Neural-network predictions for known or invented materials (not simulated directly).

Calculations on the β-(Al0.75In0.25)2O3/β-(Al0.25Ga0.75)2O3 heterojunction on β-Ga2O3(010) with an ML model of a dielectric-dependent hybrid with spin–orbit coupling (remark: this method failed a lab check) yield a valence band discontinuity ΔEv (positive if higher in β-Al1.5In0.5O3) of -0.32 eV. Calculations on the SrSnO3/K0.5Na0.5NbO3 heterojunction on PbHf0.5Ge0.5O3(001) with an ML model of a dielectric-dependent hybrid with spin–orbit coupling (remark: this method failed a lab check) yield a valence band discontinuity ΔEv (positive if higher in SrSnO3) of -0.77 eV. Calculations on the β-AlIn0.25Ga0.75O3/β-(In0.125Ga0.875)2O3 heterojunction on β-In0.25Ga1.75O3(−201) with an ML model of a dielectric-dependent hybrid with spin–orbit coupling (remark: this method failed a lab check) yield a valence band discontinuity ΔEv (positive if higher in β-AlIn0.25Ga0.75O3) of -0.16 eV. Calculations on the LaGaO3/Sr0.5Ca0.5HfO3 heterojunction on LaAlO3(001) with an ML model of a dielectric-dependent hybrid with spin–orbit coupling (remark: this method failed a lab check) yield a valence band discontinuity ΔEv (positive if higher in LaGaO3) of 0.26 eV. With an ML model of a dielectric-dependent hybrid with spin–orbit coupling, we obtain for KTa0.5Nb0.5O3/SrZrO3 on Sr0.5Pb0.5Zr0.25Ti0.75O3(001) (remark: this method failed a lab check) a valence band discontinuity ΔEv (positive if higher in KTa0.5Nb0.5O3) of 0.36 eV. With an ML model of a dielectric-dependent hybrid with spin–orbit coupling, we obtain for β-Al0.75Sc0.5Ga0.75O3/β-Al1.5Ga0.5O3 on β-Al1.25In0.5Ga0.25O3(001) (remark: this method failed a lab check) a valence band discontinuity ΔEv (positive if higher in β-Al0.75Sc0.5Ga0.75O3) of 0.20 eV. Calculations on the KTa0.75Sb0.25O3/LaAl0.75Lu0.25O3 heterojunction on KNbO3(001) with an ML model of a dielectric-dependent hybrid with spin–orbit coupling (remark: this method failed a lab check) yield a valence band discontinuity ΔEv (positive if higher in KTa0.75Sb0.25O3) of -0.56 eV. Calculations on β-Al0.25Ga1.75O3/β-Al0.75In0.5Ga0.75O3 on β-AlIn0.25Ga0.75O3(−201) with an ML model of a dielectric-dependent hybrid with spin–orbit coupling (remark: this method failed a lab check) yield a valence band discontinuity ΔEv (positive if higher in β-Al0.25Ga1.75O3) of -0.34 eV. Calculations on the PbTiO3/KTa0.25Nb0.75O3 heterojunction on AgSbO3(001) with an ML model of a dielectric-dependent hybrid with spin–orbit coupling (remark: this method failed a lab check) yield a valence band discontinuity ΔEv (positive if higher in PbTiO3) of 1.20 eV. With an ML model of a dielectric-dependent hybrid with spin–orbit coupling, we obtain for Sr0.5Ca0.5ZrO3/Ba0.5Pb0.5SnO3 on LaAlO3(001) (remark: this method failed a lab check) a valence band discontinuity ΔEv (positive if higher in Sr0.5Ca0.5ZrO3) of -0.59 eV. With an ML model of a dielectric-dependent hybrid with spin–orbit coupling, we obtain for the Ba0.5Sr0.5HfO3/La0.5Bi0.5In0.5Y0.5O3 heterojunction on Ba0.5Ca0.5ZrO3(001) (remark: this method failed a lab check) a valence band discontinuity ΔEv (positive if higher in Ba0.5Sr0.5HfO3) of -1.13 eV. With an ML model of a dielectric-dependent hybrid with spin–orbit coupling, we obtain for the SrZrO3/Ba0.5Sr0.5TiO3 heterojunction on Sr0.5Pb0.5TiO3(001) (remark: this method failed a lab check) a valence band discontinuity ΔEv (positive if higher in SrZrO3) of -0.81 eV.